At the ML-DFT (r2SCAN) level, Ca8Sb4H2O (space group I4/mmm) (at 300 K) shows a heat-capacity-weighted relative anharmonic linewidth (% of phonon frequency) of 2.5.
According to ML-DFT (r2SCAN), K2HgSiO4 (space group I-4) (at 300 K) has a heat-capacity-weighted relative anharmonic linewidth (% of phonon frequency) of 7.2.
According to ML-DFT (r2SCAN), In3Ga3Sb2As4 (space group C2221) (at 300 K) has a heat-capacity-weighted relative anharmonic linewidth (% of phonon frequency) of 0.8.
At the ML-r2SCAN+rVV10 level, BaTl2TePt2Se6 (space group P1) (at 300 K) shows a heat-capacity-weighted relative anharmonic linewidth (% of phonon frequency) of 4.4.